Machine-learning estimates, not calculations

Within ML-HSE06, one Al atom in place of a host Mo atom immediately neighbouring Li substituting for Mo in 2H-MoS2 (remark: shallow levels aren't counted) is found to have a depth of the -1/-2 level below the CBM of 0.95 eV.
Within surrogate HSE06, a potassium interstitial beside selenium in place of one oxygen atom in polar orthorhombic HfO2 (remark: shallow levels aren't counted) is found to have a ε(+5/+3) measured down from the conduction band edge of 5.19 eV.
The N_O substitutional defect paired with an empty Cu lattice site at nearest-neighbour distance in cuprite Cu2O was studied in ML-predicted HSE06 (remark: shallow levels aren't counted), where its -1/-2 thermodynamic level below the CBM equals 0.18 eV.
Within ML-estimated HSE06, Ti substituting for Al immediately neighbouring one Sn atom in place of a host Al atom in α-Al2O3 (remark: shallow levels aren't counted) is found to have a distance of the +1/0 level below the conduction band of 2.63 eV.
Within estimated HSE06, Ge on the Ga sublattice and Sr occupying one Ga site side by side in wurtzite GaN (space group P63mc) (remark: shallow levels aren't counted) is found to have a transition level below conduction band (+1/0) of 2.84 eV.
Within ML-predicted HSE06, the In_Ge-V_Ge pair in zinc-blende SiGe (an ordered alloy) (remark: shallow levels aren't counted) is found to have a transition level below conduction band (-2/-3) of 0.03 eV.
Within ML-predicted HSE06, a substitutional scandium impurity at the carbon site paired with an interstitial vanadium atom in 4H-SiC (space group P63mc) (remark: shallow levels aren't counted) is found to have a (2+/+) defect level below the bottom of the conduction band of 1.78 eV.
The Sc_Ge substitutional defect paired with Zn substituting for Ge at nearest-neighbour distance in rutile GeO2 was studied in ML-estimated HSE06 (remark: shallow levels aren't counted), where its ε(-1/-2) measured down from the conduction band edge equals 2.33 eV.
The nearest-neighbour pair of the Mo_Ga substitutional defect and the Al-on-Ga substitution in β-Ga2O3 was studied in ML-estimated HSE06 (remark: shallow levels aren't counted), where its depth of the +3/+2 level below the CBM equals 2.86 eV.
Within ML-predicted HSE06, the nearest-neighbour configuration of the Te-on-O substitution and Ti occupying one Hf site in HfZrO4 (space group Pc) (an ordered alloy) (remark: shallow levels aren't counted) is found to have a transition level below conduction band (-1/-2) of 0.62 eV.
Within ML-HSE06, Te at an O site beside Ge substituting for Ti in anatase TiO2 (remark: shallow levels aren't counted) is found to have a +2/0 level below the conduction band minimum of 1.62 eV.
Within ML-predicted HSE06, N occupying one As site as a nearest neighbour of substitutional Ge on the Ga site in CuAu-I ordered InGaAs2 (an ordered alloy) (remark: shallow levels aren't counted) is found to have a transition level below conduction band (+1/-1) of 0.09 eV.
Within estimated HSE06, the nearest-neighbour configuration of the Ti-on-Ga substitution and the Ni_i defect in zinc-blende GaAs (space group F-43m) (remark: shallow levels aren't counted) is found to have a transition level below conduction band (+1/0) of 0.73 eV.
Within ML-estimated HSE06, interstitial O beside Si in place of one Ga atom in crystalline InGaZnO4, with Ga and Zn ordered in rows (remark: shallow levels aren't counted) is found to have an energy of the +1/-1 transition below the conduction band bottom of 0.58 eV.
A W-for-Zr substitution neighboring a vanadium interstitial defect in baddeleyite (ZrO₂) was studied in surrogate HSE06 (remark: shallow levels aren't counted), where its transition level below conduction band (-2/-3) equals 0.01 eV.
Within surrogate HSE06, a complex of a vacancy on the Sn sublattice and substitutional Te on the O site at nearest-neighbour separation in rutile SnO2 (remark: shallow levels aren't counted) is found to have a transition level below conduction band (+5/+3) of 2.11 eV.